Neural-network predictions for real and hypothetical materials (not first-principles results):

compound, space group, case, functional, remark, result
HfTi7C8, Fm-3m, "C migration by the vacancy mechanism, path: the easiest", ML-r2SCAN on a learned potential's paths, -, migration energy 4.12 eV
Ga2Pt2O7, Fd-3m, temperature: 300, ML-DFT (r2SCAN), -, "directionally averaged lattice thermal conductivity κl at room temperature for a monoisotopic composition (Peierls–Boltzmann equation, r2SCAN) 8.0 W m-1 K-1"
LaAl0.25Sc0.75O3–PbTiO3 heterointerface on a (001) Y0.5Bi0.5Ga0.25Lu0.75O3 substrate, -, -, an ML model of a dielectric-dependent hybrid+SOC, this method failed a lab check, valence band step from PbTiO3 to LaAl0.25Sc0.75O3 -1.06 eV
B3N2, I-43d, -, ML-hybrid DFT (HSE06), -, E_form -0.52 eV/atom
In0.625Al0.375P/In0.6875Al0.3125As0.3125P0.6875 on In0.625Al0.375As(001), -, -, ML-HSE06+SOC, this method failed a lab check, valence band step from In0.6875Al0.3125As0.3125P0.6875 to In0.625Al0.375P -0.10 eV
Sr5As2, C2/c, (110) surface plane, ML-r2SCAN+rVV10, -, work function φ 2.50 eV
fcc Au, -, (110) surface plane, an ML model of the study of adsorption in HSE06 (starting from r2SCAN's structures), -, H adsorption energy (HSE06) 0.10 eV
Sc2Au4Se9, R3, (2-1-13) surface plane, ML-DFT (r2SCAN), -, surface energy per unit area 0.30 J m⁻²
Zr3SbSe4, P-6m2, -, ML-DFT (r2SCAN), -, incompressibility 70 GPa
Tl3Al4Sn2, P-62m, -, ML-DFT (r2SCAN), -, incompressibility 44.4 GPa
Sc3GaO6, R-3, "Ni on Sc's site, in the growth that favours it most", ML-r2SCAN with HSE06 band edges, further charges may be stable, defect formation energy with EF halfway between the VBM and CBM 0.49 eV
Hg3ZrO2Br6, P21/c, -, ML-hybrid DFT (HSE06), -, predicted energy gap 2.99 eV
Rb2CeY2Ge2S9, P-1, -, ML-r2SCAN and r2SCAN+rVV10, -, static εr 10.0
1L PtS2 contacted by NiSi2(111), -, -, ML-r2SCAN+rVV10, -, ideal work of separation (unrelaxed) 0.73 J m⁻²
LaY12InSnO, Amm2, (010) surface plane, ML-DFT (r2SCAN), -, work function φ 3.05 eV
Rh2ZrSi, Pnma, -, ML-DFT (PBEsol), -, resistivity ρ at 300 K 79 uOhm cm